About these data: all values are estimated by a machine-learned model of the named method and are neither calculated nor measured. Some random noise has been added.

The ML-predicted HSE06 value of the defect-pair binding energy (all species neutral, positive for attraction) for one Cl atom in place of a host C atom directly beside the Se-on-C substitution in 4H-SiC is about 0.14 eV.
Within ML-predicted HSE06, the binding energy (separated minus paired, all defects neutral) for the first-neighbour pair formed by one P atom in place of a host S atom and one vanadium atom in place of a host Zn atom in ZnS (F-43m) comes to 3.7 eV.
ML-predicted HSE06 puts the pair binding energy (neutral charge states, negative if unbound) for the In-on-La substitution and the O monovacancy in adjacent positions in the LaAlO3 lattice at about 0.93 eV.
For a system consisting of an extra Sc atom between lattice sites with Br occupying one O site as its nearest neighbour in hexagonal La2O3, the ML-predicted HSE06 pair dissociation energy (energy needed to split the neutral pair into isolated neutral defects) is 0.24 eV.
ML-predicted HSE06 pair binding strength (energy by which the neutral pair lies below its separate neutral constituents) for Y2O3 containing the B_i defect and a single Bi atom replacing O as nearest neighbours: 3.5 eV.
In this work, the neutral-state binding energy for an interstitial H atom and a single Ta atom replacing Ga side by side in zinc-blende GaAs at the ML-predicted HSE06 level is 1.65 eV.
Result for the Cl_i defect and Si at a site normally held by O in adjacent positions in the LaAlO3 lattice, ML-predicted HSE06 level, defect-pair binding energy (all species neutral, positive for attraction): 4.29 eV.
Here the binding energy (neutral pair relative to its separate neutral parts, positive if bound) for the 1NN complex of Sc at a site normally held by Si with the Zn_i defect in 3C-SiC is given by ML-predicted HSE06 as 2.3 eV.
With the ML-predicted HSE06 functional, the pair binding energy (neutral charge states, negative if unbound) for a complex of substitutional C on the Ga site and a single Fe atom replacing Ga at nearest-neighbour separation in GaSb (F-43m) works out to 0.5 eV.
Modelling substitutional Mo on the W site and P at a site normally held by Se in adjacent positions in the bulk 2H-WSe2 lattice with ML-predicted HSE06, one finds that the defect-pair binding energy (all species neutral, positive for attraction) is 0.7 eV.
The ML-predicted HSE06 value of the pair binding energy for a single S interstitial directly beside a single As atom replacing N in bulk hexagonal BN (remark: all defects neutral) is 2.5 eV.
Applied to Co at a site normally held by Zr and Sb occupying one Si site side by side in ZrSiO4, ML-predicted HSE06 gives the binding energy (cost of moving the two defects far apart, all species neutral) as 5.30 eV.
